# Output of a DFT surrogate for real and hypothetical materials

We ran ML-r2SCAN+rVV10 on HfZrO$_{4}$(001) [P2$_{1}$] [ferroelectric hafnia (100)]/AuSn(10$\bar{1}$1) [P6$_{3}$/mmc] (remark: this method failed a lab check) and found that its work of separation is 0.84 J/m2.
When Pnma PtSi(100) on I4/mmm Sr2TiO4(001) is calculated with ML-r2SCAN+rVV10 (remark: this method failed a lab check), the work of separation is 1.77 J/m2.
When TaTe$_{2}$(20$\bar{1}$) [C2/m]/ZrO$_{2}$(111) [Fm$\bar{3}$m] is calculated with ML-r2SCAN+rVV10 (remark: this method failed a lab check), the work of separation is 0.36 J/m2.
When LaAlO$_{3}$(110) [Pm$\bar{3}$m]/BiVO$_{4}$(010) [C2/c] is calculated with ML-r2SCAN+rVV10 (remark: this method failed a lab check), the work of separation is 1.72 J/m2.
We ran ML-r2SCAN+rVV10 on TiO(001) [C2/m]/TaC(100) [Fm$\bar{3}$m] (remark: this method failed a lab check) and found that its work of separation is 2.45 J/m2.
We ran ML-r2SCAN+rVV10 on ScAl$_{3}$(111) [Pm$\bar{3}$m]/BaHfN$_{2}$(001) [P4/nmm] (remark: this method failed a lab check) and found that its work of separation is 0.85 J/m2.
When I4/mcm V5Si3(100) on Fm-3m Cu(111) is calculated with ML-r2SCAN+rVV10 (remark: this method failed a lab check), the work of separation is 3.48 J/m2.
When Fm-3m Al(111) on P63/mmc Ru(10-11), fit 4 is calculated with ML-r2SCAN+rVV10 (remark: this method failed a lab check), the work of separation is 5.01 J/m2.
We ran ML-r2SCAN+rVV10 on Ar(110) [Fm$\bar{3}$m]/ScAl$_{3}$(110) [Pm$\bar{3}$m] (remark: this method failed a lab check) and found that its work of separation is 0.21 J/m2.
We ran ML-r2SCAN+rVV10 on CaSO$_{4}$(100) [Cmcm]/SnO$_{2}$(100) [P4$_{2}$/mnm] (remark: this method failed a lab check) and found that its work of separation is 0.69 J/m2.
When Pd(100) [Fm$\bar{3}$m]/TaON(100) [P2$_{1}$/c] is calculated with ML-r2SCAN+rVV10 (remark: this method failed a lab check), the work of separation is 1.80 J/m2.
We ran ML-r2SCAN+rVV10 on Zr$_{5}$Si$_{3}$(0001) [P6$_{3}$/mcm]/NaCl(100) [Fm$\bar{3}$m] (remark: this method failed a lab check) and found that its work of separation is 0.68 J/m2.
When Fm-3m TiN(100) on Pnma Nd2S3(100) is calculated with ML-r2SCAN+rVV10 (remark: this method failed a lab check), the work of separation is 0.67 J/m2.
When NiSi(111) [Pnma]/BN(110) [F$\bar{4}$3m] is calculated with ML-r2SCAN+rVV10 (remark: this method failed a lab check), the work of separation is 1.50 J/m2.
We ran ML-r2SCAN+rVV10 on SiO$_{2}$(001) [P4$_{1}$2$_{1}$2]/BaTe(100) [Fm$\bar{3}$m] (remark: this method failed a lab check) and found that its work of separation is 1.33 J/m2.
When SrMg$_{2}$Sb$_{2}$(0001) [P$\bar{3}$m1]/CuI(10$\bar{1}$0) [P6$_{3}$mc] is calculated with ML-r2SCAN+rVV10 (remark: this method failed a lab check), the work of separation is 0.59 J/m2.
When P4/nmm LaSF(001) on Pnma LaFeO3(100) is calculated with ML-r2SCAN+rVV10 (remark: this method failed a lab check), the work of separation is 1.30 J/m2.
We ran ML-r2SCAN+rVV10 on PdTe(0001) [P6$_{3}$/mmc]/FeSe$_{2}$(101) [Pnnm] (remark: this method failed a lab check) and found that its work of separation is 0.94 J/m2.
We ran ML-r2SCAN+rVV10 on InGaAs$_{2}$(100) [P$\bar{4}$m2] [zincblende (110)]/La$_{2}$O$_{2}$Te(103) [I4/mmm] (remark: this method failed a lab check) and found that its work of separation is 0.68 J/m2.
We ran ML-r2SCAN+rVV10 on PdCoO$_{2}$(0001) [R$\bar{3}$m]/GaAs(100) [F$\bar{4}$3m], lattice match 2 (remark: this method failed a lab check) and found that its work of separation is 3.52 J/m2.
When Mg$_{3}$Nb$_{6}$O$_{11}$(11$\bar{2}$0) [P$\bar{3}$m1]/BaSnO$_{3}$(110) [Pm$\bar{3}$m] is calculated with ML-r2SCAN+rVV10 (remark: this method failed a lab check), the work of separation is 2.71 J/m2.
We ran ML-r2SCAN+rVV10 on NbAs(001) [I4$_{1}$md]/YB$_{12}$(100) [Fm$\bar{3}$m] (remark: this method failed a lab check) and found that its work of separation is 4.40 J/m2.
When SrHg(100) [Pm$\bar{3}$m]/MgAu(111) [Pm$\bar{3}$m] is calculated with ML-r2SCAN+rVV10 (remark: this method failed a lab check), the work of separation is 1.84 J/m2.
We ran ML-r2SCAN+rVV10 on La$_{2}$O$_{2}$Se(0001) [P$\bar{3}$m1]/AgInO$_{2}$(01$\bar{1}$2) [R$\bar{3}$m] (remark: this method failed a lab check) and found that its work of separation is 1.09 J/m2.
When ZrAl$_{3}$(001) [I4/mmm]/ScAs(100) [Fm$\bar{3}$m] is calculated with ML-r2SCAN+rVV10 (remark: this method failed a lab check), the work of separation is 1.81 J/m2.
When PbF$_{2}$(110) [Fm$\bar{3}$m]/PtP$_{2}$(110) [Pa$\bar{3}$] is calculated with ML-r2SCAN+rVV10 (remark: this method failed a lab check), the work of separation is 0.82 J/m2.
We ran ML-r2SCAN+rVV10 on CdCl$_{2}$(0001) [R$\bar{3}$m]/MgB$_{2}$(10$\bar{1}$1) [P6/mmm] (remark: this method failed a lab check) and found that its work of separation is 0.40 J/m2.
When HfSiS(001) [P4/nmm]/Bi$_{2}$TeO$_{6}$(010) [Cmce] is calculated with ML-r2SCAN+rVV10 (remark: this method failed a lab check), the work of separation is 0.81 J/m2.
When TaS$_{2}$(0001) [P6$_{3}$/mmc]/SrMg(110) [Pm$\bar{3}$m] is calculated with ML-r2SCAN+rVV10 (remark: this method failed a lab check), the work of separation is 2.17 J/m2.
We ran ML-r2SCAN+rVV10 on ScB$_{12}$(100) [Fm$\bar{3}$m]/BaZnO$_{2}$(10$\bar{1}$0) [P3$_{1}$21] (remark: this method failed a lab check) and found that its work of separation is 2.60 J/m2.
When Zr$_{2}$Ni(110) [I4/mcm]/Ag$_{2}$SiS$_{3}$(001) [P2$_{1}$/c] is calculated with ML-r2SCAN+rVV10 (remark: this method failed a lab check), the work of separation is 2.68 J/m2.
When Ru$_{4}$Si$_{3}$(001) [Pnma]/AlP(110) [F$\bar{4}$3m] is calculated with ML-r2SCAN+rVV10 (remark: this method failed a lab check), the work of separation is 2.26 J/m2.